Estimated by a model fitted to DFT

formula  functional  remark  work of separation [J m⁻²]
Hf(0001) on a SrMoO₃(110) substrate  ML-r²SCAN+rVV10  this method has passed no lab check, and failed one on pairs that react  3.4
fcc Pb(100) on hcp Lu(0001)  ML-r²SCAN+rVV10  -  2.1
tetragonal FePt(001) on cubic Si(100)  ML-r²SCAN+rVV10  this method failed a lab check: work of separation  4.9
P63/mcm Nb5N6(10-10) on Fd-3m YRh2(110)  ML-r²SCAN+rVV10  -  3.5
Fd-3m ZnAl2O4(110) on P21/c Ca3WO6(10-1)  ML-r²SCAN+rVV10  -  2.5
I4/mmm WSi2(001) on I4/mmm Sr4As2O(001)  ML-r²SCAN+rVV10  this method failed a lab check: work of separation  1.2
cubic CoAl(110) on cubic ZrRu(100)  ML-r²SCAN+rVV10  -  4.1
hexagonal YGa₂(101̄1) on rhombohedral RbHoO₂(101̄1)  ML-r²SCAN+rVV10  this method failed a lab check: work of separation  0.9
cubic ThN(100) on orthorhombic AlInN₂(010) [wurtzite (10-10)]  ML-r²SCAN+rVV10  this method failed a lab check: work of separation  2.2
tetragonal VNi₃(001) on tetragonal Mo₅Si₃(100)  ML-r²SCAN+rVV10  -  5.1
bcc Mo(111) on B2 TiRe(100)  ML-r²SCAN+rVV10  -  5.8
half-Heusler HoNiSb(110) on tetragonal KAgO(101)  ML-r²SCAN+rVV10  -  1